Estimates, from a fitted model

Columns: ML-estimated highest phonon frequency ω_max [cm⁻¹]; ML-estimated melting point [K]
CdC<sub>2</sub>O<sub>2</sub> (I-42d, No. 122), 1900 1011
RbSbO2, 640 937
LiBrCl<sub>6</sub>, 490 258
CsYO<sub>2</sub>, 470 2031
calcium dioxide (I4/mmm, No. 139), 910 1629
Y2O, 350 2116
PrCoAg2O4, 620 1550
GaCO3, 1500 1159
Sb<sub>1.7</sub>V<sub>0.3</sub>S<sub>3</sub>, 360 882
Na<sub>2</sub>CoO<sub>2</sub> (P2<sub>1</sub>/c, No. 14), 610 1214
Sr<sub>11</sub>C<sub>2</sub>N<sub>10</sub>, 1700 1353
BIr<sub>6</sub>, 410 2216
Rb<sub>4</sub>BaRh<sub>2</sub>C<sub>10</sub>, 2000 1222
LaP8, 510 1169
LaGa<sub>3</sub>B<sub>4</sub>O<sub>12</sub>, 1300 1499
HoAl<sub>4</sub> (P4/mbm, No. 127), 370 1379
Br<sub>6</sub>DyI<sub>3</sub>In<sub>2</sub>, 240 629
CaCrAs<sub>2</sub>Se<sub>7</sub>, 330 921
Fddd LiSr2Si3, 470 1385
Rb<sub>1.5</sub>Cs<sub>0.5</sub>PdBr<sub>6</sub>, 260 668
KInS<sub>3</sub>O<sub>8</sub>, 1100 757
GaSe<sub>0.2</sub>Te<sub>0.8</sub>, 290 1099
LiBSeO, 1600 842
CeAl<sub>2</sub>Pd, 330 1545
SrGdFe<sub>2</sub>O<sub>5</sub>, 650 1831
GdAs<sub>3</sub> (I4/mmm, No. 139), 240 1372
LaCo<sub>0.47</sub>Nb<sub>0.53</sub>O<sub>3</sub>, 730 2148
Ag<sub>4</sub>PtRuO<sub>6</sub>, 640 1181
GePd<sub>2</sub>, 250 1357
K<sub>2</sub>Co<sub>3</sub>P<sub>4</sub>O<sub>14</sub>, 1200 1228
SmFO, 470 2456
Mg<sub>2</sub>NiWS<sub>6</sub>, 450 1287